Machine-learning estimates.

ML-r²SCAN gives an orthorhombic NbNi2Cu2(112) slab [Cmcm] a work function of 4.72 eV.
ML-r2SCAN+rVV10 predicts that monoclinic HgCs2Ga2 [C2/m] has a bulk modulus of 15.6 GPa.
ML-HSE predicts that the (0001) surface of Cs3(CO3)F [R-3c] (from the bulk band edges) has an ionization potential of 4.62 eV.
ML-r²SCAN gives Tb2TlGa6FePd5 [Fm-3m] a bulk modulus of 111 GPa.
ML-r²SCAN predicts that Ru at infinite dilution in fcc indium metal has a heat of solution from its element of 1.16 eV.
ML-r²SCAN predicts that amorphous (Ge0.36Hf0.35Si0.29)O2 (remark: a learned potential made the glass) has a static dielectric constant of 8.4.
ML-r²SCAN gives Nb2W2AlC3 [P63/mmc] a shear modulus of 143 GPa.
ML-r2SCAN with HSE06 band edges gives a selenium-site vacancy (V_Se) in cubic ordered Mg0.25Cd0.75Se [P-43m] (in the growth that favours it most) (remark: further charges may be stable) a formation energy with Fermi level in mid gap of 1.43 eV.
ML-r2SCAN+rVV10 predicts that pyrochlore lanthanum zirconate (110) covered by fluorite calcium fluoride (111) (remark: this method failed a lab check) has a work of separation of 0.70 J/m².
ML-r2SCAN+D3 gives amorphous As-S-Ga-Si-Te (25 at.% S, 13 at.% Ga, 8 at.% Si and 7 at.% Te, balance As) (remark: a learned potential made the glass) an estimated gap without tail states of 1.51 eV.
ML-r²SCAN predicts that Li3TcH8 [I-42m] has a hole mass of 4.8 m_e.
ML-HSE06 on a learned potential's paths gives Mo migration by the interstitial mechanism in MgMoN2 [P-6m2] (charge: 2, path: the easiest) a migration barrier of 1.18 eV.
ML-r²SCAN predicts that orthorhombic YSeBr [Pmmn] has an electronic permittivity by r2SCAN of 4.69.
ML-RPBE gives the (101) surface of MgZn3Ag8Hg4 [I-4m2] an adsorption energy of S by RPBE of -0.59 eV.
ML-r²SCAN gives AlGaN2(000-1) with a Ta2Co overlayer an interface energy of 0.99 J/m².
ML-HSE gives Mo on V's site in LaVO4 [I41/amd] (remark: further charges may be stable) a transition level above valence band (+1/0) of 3.75 eV.
ML-r2SCAN+rVV10 predicts that triclinic Cs3Li2Th21Bi9P6 [P1] has a bulk modulus of 46.1 GPa.
ML-HSE gives trigonal La2ScCu3Te5As2 [P3m1] an estimated band gap of 0.00 eV.
ML-r2SCAN+rVV10 predicts that NbCl4 [Cm] (at 300 K) has an isotopically pure lattice thermal conductivity of 2.38 W/(m K).
ML-r2SCAN+rVV10 predicts that NiPS3 in bilayer form (remark: this method failed a lab check) has a work of separation of 0.276 J/m².
ML-r²SCAN predicts that triclinic Sr3HAu3Se2O17 [P-1] has a hole mass of 9.8 m_e.
ML-HSE predicts that rhombohedral stannous selenide (SnSe) [R3m] has an electronic permittivity of 24.9.
ML-r2SCAN+rVV10 predicts that amorphous W-Pb-Mg-Hf-O (cation ratio W:Pb:Mg:Hf = 42:31:16:11) (remark: a learned potential made the glass) has a Young's modulus of 44.1 GPa.
ML-HSE predicts that amorphous Se-Ge-Al-Si (28 at.% Ge, 14 at.% Al and 10 at.% Si, balance Se) (remark: a learned potential made the glass) has an estimated gap without tail states of 2.12 eV.